Machine-learning estimates, not calculations

We ran ML-r2SCAN+rVV10 on a 1T'-MoTe2(001)/rhombohedral MoS2(0001) stack (remark: this method failed a lab check: work of separation) and found that its W_sep is 0.27 J m⁻².
We ran ML-r2SCAN+rVV10 on a hexagonal NbAu2(11-20)/monoclinic Nb6C5(110) stack and found that its W_sep is 3.5 J m⁻².
When Pm-3m SrTl(110) on P63/mcm Zr5Si3(10-10) is calculated with ML-r2SCAN+rVV10, the W_sep is 2.2 J m⁻².
We ran ML-r2SCAN+rVV10 on Pm-3m YbIn(111) on Pm-3m HoMg(100) and found that its W_sep is 2.22 J m⁻².
We ran ML-r2SCAN+rVV10 on a tetragonal Zr3Si(110)/tetragonal MgF2(100) stack (remark: this method failed a lab check: work of separation) and found that its W_sep is 1.09 J m⁻².
When a C40 TaGe2(10-10)/tetragonal InGaP2(112) [zincblende (110)] stack is calculated with ML-r2SCAN+rVV10 (remark: this method failed a lab check: work of separation), the W_sep is 1.61 J m⁻².
We ran ML-r2SCAN+rVV10 on a hexagonal AuSn(10-10)/orthorhombic YCuS2(100) stack (remark: this method failed a lab check: work of separation) and found that its W_sep is 0.57 J m⁻².
We ran ML-r2SCAN+rVV10 on P4/nmm BaHI(001) on Fm-3m PbTe(110) and found that its W_sep is 0.23 J m⁻².
We ran ML-r2SCAN+rVV10 on a hexagonal Re(10-11)/tetragonal Zr5Te4(110) stack and found that its W_sep is 2.16 J m⁻².
When a trigonal Te(10-10)/orthorhombic CaSO4(100) stack is calculated with ML-r2SCAN+rVV10, the W_sep is 0.22 J m⁻².
We ran ML-r2SCAN+rVV10 on Fm-3m Na2Te(110) on I-42d ZnSnSb2(110) and found that its W_sep is 0.55 J m⁻².
When I4/mcm Ta2Si(101) on P6/mmm NbB2(0001) is calculated with ML-r2SCAN+rVV10, the W_sep is 4.68 J m⁻².
We ran ML-r2SCAN+rVV10 on a cubic DyH2(111)/hexagonal Ru7B3(0001) stack and found that its W_sep is 3.5 J m⁻².
When a hexagonal Ru(0001)/hexagonal Ti(10-11) stack is calculated with ML-r2SCAN+rVV10, the W_sep is 5.49 J m⁻².
When a cubic CdF2(110)/orthorhombic CaH2(001) stack is calculated with ML-r2SCAN+rVV10, the W_sep is 1.38 J m⁻².
When Ce(111) bonded to N-terminated TaN(0001) (tungsten carbide type) is calculated with ML-r2SCAN+rVV10 (remark: this method has passed no lab check, and failed one on pairs that react), the W_sep is 5.56 J m⁻².
When a hexagonal InGaO3(0001)/orthorhombic GeS(100) stack is calculated with ML-r2SCAN+rVV10, the W_sep is 0.29 J m⁻².
We ran ML-r2SCAN+rVV10 on W(110) bonded to Mo-terminated A15-structured Mo3Si(001) (remark: this method has passed no lab check, and failed one on pairs that react) and found that its W_sep is 4.49 J m⁻².
We ran ML-r2SCAN+rVV10 on a monoclinic Ir4Si5(001)/cubic Co2MnSi(110) stack and found that its W_sep is 3.25 J m⁻².
When an A15 Cr3Si(111)/cubic KCl(110) stack is calculated with ML-r2SCAN+rVV10 (remark: this method failed a lab check: work of separation), the W_sep is 0.69 J m⁻².
We ran ML-r2SCAN+rVV10 on a B2 ErMg(110)/orthorhombic Zr2Se(100) stack and found that its W_sep is 1.85 J m⁻².
When a hexagonal WC(11-20)/cubic ZnAl2O4(111) stack is calculated with ML-r2SCAN+rVV10 (remark: this method failed a lab check: work of separation), the W_sep is 3.31 J m⁻².
When a hexagonal SrPd5(0001)/fcc Pb(111) stack is calculated with ML-r2SCAN+rVV10, the W_sep is 2.7 J m⁻².
We ran ML-r2SCAN+rVV10 on a perovskite Ti3AlC(100)/chalcopyrite MgGeP2(110) stack (remark: this method failed a lab check: work of separation) and found that its W_sep is 2.69 J m⁻².